# Approximate values from a learned model for known or invented materials (not first-principles results)

[ML-PBEsol] Hf7Pt48Y8Zr (P4/mmm): electron-phonon resistivity at 300 K = 14.5 μΩ·cm
[ML-PBEsol] BeAl3MoC3 (P63/mmc): electron-phonon resistivity at 300 K = 27.6 μΩ·cm
[ML-r²SCAN] Au4CaGa3HSn (P4/mmm): electron-phonon resistivity at 300 K = 24.3 μΩ·cm
[ML-r²SCAN] ScGe2 (Imma): electron-phonon resistivity at 300 K = 25.4 μΩ·cm